A fitted model's guesses for materials that may not exist (not simulated directly):

ML-r²SCAN gives BaCrSe$_2$Cl in P2$_1$/m a vibrational free energy (600 K) of -182 meV/atom.

ML-r²SCAN+U gives Y$_2$FeAlO$_6$ in R-3 a vibrational free energy (600 K) of -39 meV/atom.

ML-r²SCAN predicts that NaKO in I4/mmm has a vibrational free energy (600 K) of -127 meV/atom.

ML-r²SCAN gives Mg$_2$P$_2$O$_7$ in C2/m a vibrational free energy (600 K) of 10 meV/atom.

ML-r²SCAN gives SrGeN$_2$ in I-42d a vibrational free energy (600 K) of -58 meV/atom.

ML-r²SCAN+U gives In$_2$CoMnO$_6$ in C2/c a vibrational free energy (600 K) of -47 meV/atom.

ML-r²SCAN gives Li4SnS4 in Pnma a vibrational free energy (600 K) of -107 meV/atom.

ML-r²SCAN predicts that Cd15Te8Se3S4 in P21/m has a vibrational free energy (600 K) of -230 meV/atom.

ML-r²SCAN+rVV10 gives Ba$_3$Te$_2$S in P-3m1 a vibrational free energy (600 K) of -241 meV/atom.

ML-r²SCAN+rVV10 gives K$_2$LiInAs$_2$ in Ibam a vibrational free energy (600 K) of -180 meV/atom.

ML-r²SCAN predicts that Be$_5$Al$_2$Ge$_2$P$_4$ in Cc has a vibrational free energy (600 K) of -42 meV/atom.

ML-r²SCAN predicts that RhSi$_4$ in Pnnm has a vibrational free energy (600 K) of -76 meV/atom.

ML-r²SCAN predicts that Sr$_2$V$_2$O$_7$ in C2/c has a vibrational free energy (600 K) of -63 meV/atom.

ML-r²SCAN predicts that Cd$_4$SeS$_3$O$_{12}$ in P-1 has a vibrational free energy (600 K) of -53 meV/atom.

ML-r²SCAN gives Mg$_{11}$(CN$_2$)$_2$N$_6$ in P4$_2$/mnm a vibrational free energy (600 K) of -8 meV/atom.

ML-r²SCAN predicts that Zr5Ga3 in P63/mcm has a vibrational free energy (600 K) of -167 meV/atom.

ML-r²SCAN gives Ba$_3$Tb$_2$Sb$_2$TeP$_2$ in Cmc2$_1$ a vibrational free energy (600 K) of -219 meV/atom.

ML-r²SCAN+rVV10 gives BaYAuAs in F-43m a vibrational free energy (600 K) of -254 meV/atom.

ML-r²SCAN predicts that RbSbF6 in R-3 has a vibrational free energy (600 K) of -119 meV/atom.

ML-r²SCAN predicts that Ca$_8$Ag$_2$Al in C2/m has a vibrational free energy (600 K) of -205 meV/atom.

ML-r²SCAN+rVV10 predicts that HgCd4O5 in R3m has a vibrational free energy (600 K) of -133 meV/atom.

ML-r²SCAN gives Ni$_4$Ge$_3$Ti in P2$_1$/m a vibrational free energy (600 K) of -131 meV/atom.

ML-r²SCAN+rVV10 predicts that C$_6$Ag$_{12}$Li$_2$O$_{12}$Se$_2$ in P-1 has a vibrational free energy (600 K) of -91 meV/atom.

ML-r²SCAN gives Al13BiRuO26 in Immm a vibrational free energy (600 K) of 12 meV/atom.

ML-r²SCAN gives Rb$_3$P$_6$N$_{11}$ in P4$_1$32 a vibrational free energy (600 K) of 8 meV/atom.

ML-r²SCAN+U predicts that Sr$_2$Ti$_6$O$_{13}$ in C2/m has a vibrational free energy (600 K) of -47 meV/atom.

ML-r²SCAN+rVV10 predicts that YI3 in P-31m has a vibrational free energy (600 K) of -266 meV/atom.

ML-r²SCAN gives Ba$_3$ZrRhO$_6$ in R-3c a vibrational free energy (600 K) of -98 meV/atom.

ML-r²SCAN gives Li5Al4Si4O16F in I-4 a vibrational free energy (600 K) of 7 meV/atom.

ML-r²SCAN+rVV10 gives Mg$_5$Se$_4$S in Immm a vibrational free energy (600 K) of -141 meV/atom.

ML-r²SCAN predicts that ZnCr$_2$TeRhS$_6$ in Cmcm has a vibrational free energy (600 K) of -111 meV/atom.

ML-r²SCAN+rVV10 predicts that DyAgTe$_2$ in P-42$_1$m has a vibrational free energy (600 K) of -250 meV/atom.